At the ML-G0W0 with spin-orbit coupling level, copper tantalum fluoride (CuTaF8) [C2/m] shows a predicted bandgap energy of 4.74 eV.
At the ML-r²SCAN+rVV10 level, Lu4Be3V2SiO13 [Imma] shows a mean κ_lat at room temperature with no phonon–isotope scattering (r2SCAN phonon BTE) of 5.1 W/(m K).
According to ML-r²SCAN, the S impurity in Al at T = 900 K has a Gibbs free energy of grain boundary segregation of -1.02 eV.
At the ML-r²SCAN level, ZnIn2Te4 (zinc indium telluride) [I-4] (absolute temperature 300 K) shows a phonon thermal conductivity of the isotopically pure crystal of 3.7 W/(m K).
According to ML-HSE, the (110) surface of YBi2O4Br [P-1] (from the bulk band edges) has a VBM depth below vacuum of 6.34 eV.
At the ML-r²SCAN+rVV10 with HSE06 band edges level, a cubic Pt(111)/orthorhombic ZnO2H2(001) Schottky contact, lattice match 2 (remark: this method failed a lab check) shows a Schottky barrier height for electrons of 2.29 eV.
At the ML-r²SCAN level, a-Ca67Ti23Zr10 (remark: a learned potential made the glass) shows a ρ of 2.21 g cm⁻³.
According to ML-RPBE, the (0001) face of hafnium magnesium titanium carbide (Hf2MgTi2C2) [R3m] has an adsorption energy of atomic hydrogen at the GGA-RPBE level of -1.22 eV.
At the ML-r²SCAN+rVV10 level, bilayer SnSb2Te4 (remark: this method failed a lab check) shows an ideal work of separation of 0.326 J/m².
According to ML-r²SCAN, the (113) surface of RbW2O6 [Cmmm] has an E_surf of 0.64 J/m².
At the ML-r²SCAN level, a neutral Ge vacancy in Y3Ge6N11 [P4bm] (Ge-rich) shows a formation energy of 4.65 eV.
According to ML-r²SCAN and r²SCAN+rVV10, strontium lanthanum oxide (SrLa2O4) [R-3m] has a high-frequency dielectric constant ε_∞ of 4.12.
According to ML-r²SCAN+rVV10 with HSE06 band edges, monolayer WSSe (Se side down) supported on Ag(110) (remark: this method failed a lab check) has a Schottky barrier height for electrons of 0.64 eV.
According to ML-r²SCAN, Th3Zr3B5N4 [Cmmm] has a formation energy from the elements of -1.37 eV/atom.
At the ML-r²SCAN with HSE06 band edges level, a nitrogen dopant on an oxygen site in ScAlCO [P63mc] (remark: further charges may be stable) shows a (0/−1) defect level above the top of the valence band of 0.07 eV.
According to ML-r²SCAN, the (001) surface of MgCr2O4 [Pnma] has an E_surf of 1.73 J/m².
According to ML-r²SCAN, non-crystalline Si0.69Al0.25Ca0.06O0.479N0.89 (remark: a learned potential made the glass) has an ε(0) of 8.6.
At the ML-r²SCAN level, non-crystalline Si80C20 (mass density 2.384 g cm⁻³) (remark: a learned potential made the glass) shows an ε(0) of 17.8.
According to an ML model of a dielectric-dependent hybrid with spin–orbit coupling, LaScO3/YIn0.5Lu0.5O3 on La0.5Bi0.5Al0.25In0.75O3(001) (remark: this method failed a lab check) has a ΔE_v (LaScO3 relative to YIn0.5Lu0.5O3) of -0.21 eV.
At the ML-r²SCAN+rVV10 level, non-crystalline 69.3SiO2-28.8La2O3-2P2O5 (mol%) (remark: a learned potential made the glass) shows a ρ of 4.39 g cm⁻³.
According to ML-r²SCAN and r²SCAN+rVV10, Cs3SbTe3 [P213] has an ε(0) of 7.7.
According to ML-DD-RSH-CAM, a zirconium dopant on a niobium site in strontium niobium oxide (Sr4Nb2O9) [P63/m] (remark: further charges may be stable) has a (0/−1) defect level above the top of the valence band of 2.42 eV.
According to ML-r²SCAN+rVV10, a cubic AgCl(100)/hexagonal Cr2AlC(0001) stack (remark: this method failed a lab check) has a work of separation W_sep of 2.46 J/m².
According to ML-r²SCAN, ordered Ge0.5Si0.5As [R3m] has a predicted bandgap energy of 0.51 eV.
According to ML-r²SCAN, Ra9CaU3Se18O [P21/c] has a predicted bandgap energy of 0.70 eV.
At the ML-r²SCAN level, Mg2BRu5PtRh2 [Pmmm] shows a Drude plasma energy ħΩ_p of 4.74 eV.
At the ML model of a learned potential level, amorphous As47Y24Sc15Ta14 oxide shows a ρ of 4.74 g cm⁻³.
At the ML-r²SCAN level, the Be impurity in Rh at T = 800 K shows a Gibbs free energy of grain boundary segregation of -0.58 eV.
According to ML-r²SCAN, a TiGa3 contact to Si(100) has an interfacial energy of 1.12 J/m².
According to ML-r²SCAN, lithium strontium beryllium phosphide (Li2SrBe2P2) [R-3m] has a predicted bandgap energy of 0.00 eV.
According to ML-r²SCAN, a NbGe2 contact to ZnS(110) has an interfacial energy of 1.14 J/m².
According to ML-r²SCAN, non-crystalline 60Al2O3-27.2HfO2-12.8BaO (mol%) (remark: a learned potential made the glass) has an ε(0) of 10.6.